Surrogate-model predictions

Crystal, Symmetry, System, Theory, Remark, Result
3C-SiC, -, As substitutional on C neighboring a Mn substitutional on Si (As_C–Mn_Si), ML-HSE06, shallow levels aren't counted, transition level above valence band (+1/0) 1.09 eV
wurtzite GaN, No. 186, C substitutional on N neighboring F at an interstitial site (C_N–F_i), ML-estimated HSE06, shallow levels aren't counted, transition level above valence band (-1/-2) 1.88 eV
o-HfO2, No. 29, C substitutional on Hf neighboring a F substitutional on O (C_Hf–F_O), ML-estimated HSE06, shallow levels aren't counted, transition level above valence band (+2/+1) 0.85 eV
2H-MoS2, P63/mmc, Mg on Mo's site next to W on Mo's site, surrogate HSE06, shallow levels aren't counted, transition level above valence band (-2/-3) 1.01 eV
cubic Sc2O3, Ia-3, Al on Sc's site next to La on Sc's site, ML-predicted HSE06, shallow levels aren't counted, transition level above valence band (+1/0) 0.69 eV
hexagonal La2O3, P-3m1, Te on O's site next to Y on La's site, surrogate HSE06, shallow levels aren't counted, transition level above valence band (+6/+4) 0.82 eV
β-Si3N4, -, Be substitutional on Si neighboring a Si vacancy (Be_Si–V_Si), ML-estimated HSE06, shallow levels aren't counted, transition level above valence band (+1/0) 0.27 eV
monoclinic ZrO2, P21/c, Y on Zr's site next to interstitial Li, ML-estimated HSE06, shallow levels aren't counted, transition level above valence band (+1/0) 0.34 eV
θ-Al2O3, No. 12, Ge substitutional on Al neighboring a W substitutional on Al (Ge_Al–W_Al), ML-predicted HSE06, shallow levels aren't counted, transition level above valence band (+4/+3) 1.2 eV
ZnTe, No. 216, C at an interstitial site neighboring N at an interstitial site (C_i–N_i), ML-predicted HSE06, shallow levels aren't counted, transition level above valence band (+1/-1) 0.88 eV
InGaZnO4, P2/m, "As on O's site next to Sn on In's site, an ordered alloy", ML-predicted HSE06, shallow levels aren't counted, transition level above valence band (+4/+2) 0.83 eV
zincblende ZnS, -, Cl substitutional on S neighboring Co at an interstitial site (Cl_S–Co_i), estimated HSE06, shallow levels aren't counted, transition level above valence band (+1/0) 2.63 eV
h-BN, No. 194, C substitutional on N neighboring a Nb substitutional on B (C_N–Nb_B), ML-estimated HSE06, shallow levels aren't counted, transition level above valence band (+1/0) 3.13 eV
hexagonal GeO2, -, As substitutional on O neighboring an Y substitutional on Ge (As_O–Y_Ge), ML-predicted HSE06, shallow levels aren't counted, transition level above valence band (0/-1) 3.68 eV
diamond-cubic Ge, -, substitutional C neighboring Cl at an interstitial site (C_Ge–Cl_i), ML-HSE06, shallow levels aren't counted, transition level above valence band (+1/0) 0.59 eV
hafnon (HfSiO4), -, Lu substitutional on Hf neighboring a Si-on-Hf antisite (Lu_Hf–Si_Hf), ML-estimated HSE06, shallow levels aren't counted, transition level above valence band (0/-1) 0.98 eV
B1 MgO, -, Al substitutional on Mg neighboring an As substitutional on Mg (Al_Mg–As_Mg), surrogate HSE06, shallow levels aren't counted, transition level above valence band (+3/+2) 2.11 eV
wurtzite BeO, P63mc, C on O's site next to Si on Be's site, estimated HSE06, shallow levels aren't counted, transition level above valence band (+1/0) 3.48 eV
zircon (ZrSiO4), -, Sc substitutional on Zr neighboring Co at an interstitial site (Sc_Zr–Co_i), surrogate HSE06, shallow levels aren't counted, transition level above valence band (0/-1) 5.69 eV
zincblende GaAs, -, Mg substitutional on Ga neighboring a Mn substitutional on Ga (Mg_Ga–Mn_Ga), estimated HSE06, shallow levels aren't counted, transition level above valence band (0/-1) 0.35 eV
wurtzite ZnO, P63mc, P on Zn's site next to interstitial Co, surrogate HSE06, shallow levels aren't counted, transition level above valence band (+4/+2) 1.17 eV
zinc-blende GaP, F-43m, F on P's site next to La on Ga's site, ML-estimated HSE06, shallow levels aren't counted, transition level above valence band (0/-2) 1.91 eV
diamond (C), -, substitutional vanadium neighboring H at an interstitial site, ML-predicted HSE06, shallow levels aren't counted, transition level above valence band (+1/0) 1.42 eV
beta-Ga2O3, No. 12, Mg substitutional on Ga neighboring F at an interstitial site (Mg_Ga–F_i), ML-estimated HSE06, shallow levels aren't counted, transition level above valence band (-1/-2) 1.87 eV
diamond cubic Si, -, substitutional Zn neighboring Cl at an interstitial site (Zn_Si–Cl_i), ML-predicted HSE06, shallow levels aren't counted, transition level above valence band (+1/0) 0.2 eV
CaF2, Fm-3m, Nb on Ca's site next to interstitial Ni, ML-predicted HSE06, shallow levels aren't counted, transition level above valence band (-1/-2) 8.98 eV
CuAu-I ordered InGaAs2, P-4m2, "interstitial Li next to interstitial vanadium (V, which isn't a vacancy), an ordered alloy", estimated HSE06, shallow levels aren't counted, transition level above valence band (+2/0) 0.56 eV
alpha-quartz SiO2, -, Li substitutional on Si neighboring a P substitutional on O (Li_Si–P_O), ML-estimated HSE06, shallow levels aren't counted, transition level above valence band (-3/-4) 6.65 eV
HfZrO4, No. 7, "Sr substitutional on Hf neighboring a Hf vacancy (Sr_Hf–V_Hf), ordered alloy", ML-predicted HSE06, shallow levels aren't counted, transition level above valence band (0/-2) 1.5 eV
anatase TiO2, I41/amd, Be on Ti's site next to Lu on Ti's site, surrogate HSE06, shallow levels aren't counted, transition level above valence band (0/-1) 1.12 eV
alpha-SnO, -, W substitutional on Sn neighboring Cr at an interstitial site (W_Sn–Cr_i), ML-HSE06, shallow levels aren't counted, transition level above valence band (+2/+1) 0.43 eV
bixbyite In2O3, Ia-3, Sb on In's site next to a vacancy of O, ML-estimated HSE06, shallow levels aren't counted, transition level above valence band (+4/+3) 1.74 eV